Estimates, from a fitted model

For each compound: ML-estimated band-gap energy [eV]; ML-estimated Young's modulus E [GPa]; ML-estimated volume modulus [GPa]
Li2Br4O11, 4.83 35.7 20
BaCuOW0.42Se0.58, 1.26 96 77
orthorhombic Ba0.95PrZn0.05CuS3 (Pnma), 2.17 77 56
Ge0.21IrSe1.79, 0.73 129 120
BaGe0.12Si1.88, 1.04 68 36
NaGaS2, 3.55 39.3 36
As2S0.03Se2.97, 1.90 33.1 18
monoclinic Sr2Zn0.01Mn0.99MoO6 (P2_1/c), 1.49 153 130
ZnSc2S2.99Se1.01, 1.87 84 80
InLi5Se4, 2.90 45.7 34
SrGeCdSe4, 2.45 45.4 35
Ca0.45Co2.55O4, 1.13 220 210
Yb2CaMnO6, 2.10 200 160
Ba2TaGaSe6, 1.29 48.6 42
PbCl1.5Br0.5, 4.14 26.9 31
Pr0.1Tm0.9VO4, 3.63 139 140
Cs2TbO3, 3.72 52 49
Ca5TaGe3N9, 3.20 144 120
CS5N2OBr3, 2.48 12.7 10
Li0.9Na0.1Cu3TiTe4, 1.35 40.8 35
BaLiAs, 1.31 62 37
SrLiAsS4, 2.78 39.3 32
Ag2Al2SeS3, 3.06 55 66
Ca2AlTaO6, 4.97 266 180